Estimated by a model fitted to DFT

Formula  Functional  Remark  Work of separation [J/m²]
tetragonal ThOS(001)/kesterite Cu2ZnSnS4(001)  ML-r²SCAN+rVV10  -  0.83
Pm-3m ScPd3(110) on Pm-3m YPd3(100)  ML-r²SCAN+rVV10  -  3.57
tetragonal TiAl3(001)/α-CdP2(110)  ML-r²SCAN+rVV10  this method failed a lab check: work of separation  1.91
Nb(110) in contact with scheelite-type CaMoO4(112)  ML-r²SCAN+rVV10  this method failed a lab check: a work of adhesion's change between two substrates  2.02
tetragonal MnIr(101)/tetragonal TiH2(101)  ML-r²SCAN+rVV10  -  3.18
hexagonal Dy(0001)/MAX-phase Zr2InN(10-10)  ML-r²SCAN+rVV10  -  1.93
orthorhombic Ta5B6(010)/fluorite-type PrH2(111)  ML-r²SCAN+rVV10  -  2.98
hexagonal WC(10-11)/orthorhombic LaFeO3(100)  ML-r²SCAN+rVV10  this method failed a lab check: work of separation  2.95
orthorhombic Cu3Ge(001)/fcc Cu(111)  ML-r²SCAN+rVV10  -  2.67
bcc Ta(111)/cubic Ge(110)  ML-r²SCAN+rVV10  this method failed a lab check: work of separation  3.92
rhombohedral Ni3Se2(10-11)/cubic LiBr(100)  ML-r²SCAN+rVV10  this method failed a lab check: work of separation  0.32
delafossite PtCoO2(01-12)/orthorhombic LaRh(111)  ML-r²SCAN+rVV10  -  2.65
R-3m KNdS2(0001) on P-3m1 Li2CeN2(0001)  ML-r²SCAN+rVV10  -  0.37
P6/mmm BaAg5(0001) on Pm-3n Nb3Pt(110)  ML-r²SCAN+rVV10  -  2.66
Pm-3m Ni3Si(110) on Fd-3m MgRh2O4(110)  ML-r²SCAN+rVV10  this method failed a lab check: work of separation  3.74
cubic HfRu(111)/CsCl-type TmTl(111)  ML-r²SCAN+rVV10  -  3.37